Task: estimate the ML-r²SCAN+rVV10 result for GdNbO4(010) with a Ba4As2O(101) overlayer (remark: this method failed a lab check).
Answer: interfacial work of separation 0.65 J m-2

Task: estimate the ML-r²SCAN+rVV10 result for trigonal GeO2(10-10) with an InAs(110) overlayer (remark: this method failed a lab check).
Answer: interfacial work of separation 1.41 J m-2

Task: estimate the ML-r²SCAN+rVV10 result for Pnma NiSi(011) on P63/mmc Be(10-11), fit 3 (remark: this method failed a lab check).
Answer: interfacial work of separation 2.70 J m-2

Task: estimate the ML-r²SCAN+rVV10 result for Fm-3m Pb(111) on P213 OsSi(110) (remark: this method failed a lab check).
Answer: interfacial work of separation 1.86 J m-2

Q: What does ML-r²SCAN+rVV10 give for Fm-3m NdSb(100) on Pm-3m NbIr3(100), fit 2 (remark: this method failed a lab check)?
A: The interfacial work of separation is 2.98 J m-2.

Task: estimate the ML-r²SCAN+rVV10 result for PtCoO2(0001) with a GeS(001) overlayer (remark: this method failed a lab check).
Answer: interfacial work of separation 3.43 J m-2

Q: What does ML-r²SCAN+rVV10 give for SrCl2(111) with a MgI2(0001) overlayer (remark: this method failed a lab check)?
A: The interfacial work of separation is 0.17 J m-2.

Q: What does ML-r²SCAN+rVV10 give for Na2PtO2(011) with a MgB9N(0001) overlayer (remark: this method failed a lab check)?
A: The interfacial work of separation is 1.10 J m-2.

Q: What does ML-r²SCAN+rVV10 give for CaNb2O6(010) with a KF(100) overlayer (remark: this method failed a lab check)?
A: The interfacial work of separation is 0.69 J m-2.

Task: estimate the ML-r²SCAN+rVV10 result for Fm-3m NbC(100) on F-43m YPtSb(110) (remark: this method failed a lab check).
Answer: interfacial work of separation 1.56 J m-2

Q: What does ML-r²SCAN+rVV10 give for Sb2TeO6(010) (Cmce) with a BiO2(100) overlayer (remark: this method failed a lab check)?
A: The interfacial work of separation is 0.56 J m-2.

Task: estimate the ML-r²SCAN+rVV10 result for R-3m BaTiF6(01-12) on Fm-3m Rh(111), fit 2 (remark: this method failed a lab check).
Answer: interfacial work of separation 0.63 J m-2

Q: What does ML-r²SCAN+rVV10 give for La2Pd2O5(100) with a BaF2(111) overlayer (remark: this method failed a lab check)?
A: The interfacial work of separation is 0.77 J m-2.

Q: What does ML-r²SCAN+rVV10 give for 4H SiC(10-10) with an Y2C(0001) overlayer (remark: this method failed a lab check)?
A: The interfacial work of separation is 3.36 J m-2.

Task: estimate the ML-r²SCAN+rVV10 result for cubic PbTiO3(100) with a TmAu(110) overlayer, coincidence cell 2 (remark: this method failed a lab check).
Answer: interfacial work of separation 2.77 J m-2

Q: What does ML-r²SCAN+rVV10 give for P63/mmc NbSe2(0001) on Pnnm Pd2B(110) (remark: this method failed a lab check)?
A: The interfacial work of separation is 1.28 J m-2.

Task: estimate the ML-r²SCAN+rVV10 result for Mo2C(111) with a SrBi2Ta2O9(100) overlayer (remark: this method failed a lab check).
Answer: interfacial work of separation 2.89 J m-2

Q: What does ML-r²SCAN+rVV10 give for PbS(110) with a Ni3Sn4(001) overlayer (remark: this method failed a lab check)?
A: The interfacial work of separation is 0.95 J m-2.

Task: estimate the ML-r²SCAN+rVV10 result for Fm-3m Pt(111) on P42/m La2Pd2O5(100) (remark: this method failed a lab check).
Answer: interfacial work of separation 1.60 J m-2

Task: estimate the ML-r²SCAN+rVV10 result for BaGeF6(10-10) with a cubic C(100) overlayer (remark: this method failed a lab check).
Answer: interfacial work of separation 0.29 J m-2

Task: estimate the ML-r²SCAN+rVV10 result for NaLuS2(10-14) with a TmTl(100) overlayer (remark: this method failed a lab check).
Answer: interfacial work of separation 1.26 J m-2

Task: estimate the ML-r²SCAN+rVV10 result for Bi2Se3(0001) with a ZnO2H2(010) overlayer (remark: this method failed a lab check).
Answer: interfacial work of separation 0.35 J m-2

Task: estimate the ML-r²SCAN+rVV10 result for PdCoO2(01-12) with a CaZn2As2(10-11) overlayer (remark: this method failed a lab check).
Answer: interfacial work of separation 1.14 J m-2

Q: What does ML-r²SCAN+rVV10 give for Ca4As2O(001) with a Mg(10-10) overlayer (remark: this method failed a lab check)?
A: The interfacial work of separation is 0.75 J m-2.

Task: estimate the ML-r²SCAN+rVV10 result for Fm-3m TaN(100) on P63/mmc MoSe2(0001) (remark: this method failed a lab check).
Answer: interfacial work of separation 0.91 J m-2

Task: estimate the ML-r²SCAN+rVV10 result for LaOF(100) with a CsGeI3(11-20) overlayer, coincidence cell 2 (remark: this method failed a lab check).
Answer: interfacial work of separation 0.28 J m-2

Q: What does ML-r²SCAN+rVV10 give for TiAl3(001) with a GaSb(110) overlayer (remark: this method failed a lab check)?
A: The interfacial work of separation is 1.90 J m-2.

Q: What does ML-r²SCAN+rVV10 give for MgGeP2(110) with a Co2MnSn(111) overlayer (remark: this method failed a lab check)?
A: The interfacial work of separation is 3.12 J m-2.

Q: What does ML-r²SCAN+rVV10 give for I222 Ag2BaSnSe4(001) on I41/a NbO2(101) (remark: this method failed a lab check)?
A: The interfacial work of separation is 0.86 J m-2.

Q: What does ML-r²SCAN+rVV10 give for R-3m CuRhO2(10-14) on F-43m InP(100), fit 2 (remark: this method failed a lab check)?
A: The interfacial work of separation is 2.25 J m-2.

Task: estimate the ML-r²SCAN+rVV10 result for Ti3AlC2(0001) with a Ge4As2Te7(0001) overlayer (remark: this method failed a lab check).
Answer: interfacial work of separation 2.55 J m-2

Task: estimate the ML-r²SCAN+rVV10 result for P63/mmc PtSn(10-10) on Pnnm FeP2(101) (remark: this method failed a lab check).
Answer: interfacial work of separation 1.95 J m-2